However they are worded, all statements below give machine-learned estimates of the named method's results, not calculations or measurements. Some random noise has been added.

The surrogate HSE06 functional places the neutral-pair binding energy (positive when the pair is more stable than its separate neutral parts) for a defect pair in SiGe (F-43m) with substitutional B on the Si site next to an extra O atom between lattice sites at 0.58 eV.
Surrogate HSE06 pair binding energy (energy of the isolated neutral defects minus that of the neutral pair) for a substitutional S atom adjacent to a single Nb atom replacing Si in Si (Fd-3m): 2.1 eV.
The surrogate HSE06 prediction for the complex binding energy (sum of the two neutral formation energies minus that of the neutral pair) of the nearest-neighbour configuration of the Al_Mg substitutional defect and F at a site normally held by O in MgO (Fm-3m) is about 0.6 eV.
Turning to an interface holding N impurities at 1.1e15 cm⁻² between Fe(110) and MgSiN2(100) (β-NaFeO2 structure) (remark: not checked against measurements), the surrogate r2SCAN relaxed work of separation (cost per unit area of detaching the film, with the impurity on the more favourable face) amounts to about 1.6 J/m2.
Surrogate r2SCAN | the Pd (fcc)/Ge(001) interface with one Be atom in place of a host Ge atom (remark: an idealized interface) | segregation energy (negative when the best interface site is more stable than a site inside the semiconductor) | about -1.17 eV
According to surrogate r2SCAN, the relaxed separation energy per unit area for the Sn(100)-on-delafossite-type PdCoO2(01-12) interface carrying H at an areal density of 12.6 nm^-2 (remark: not checked against measurements) equals 0.48 J/m².
Result for BaO-ended BaZrO3(001) (cubic perovskite structure) coated with Au(111), with 6.3 atoms of B per square nanometre at the boundary (remark: not checked against measurements), surrogate r2SCAN level, relaxed separation work (lower of the values for leaving the impurity on the film or on the substrate): 2.14 J/m2.
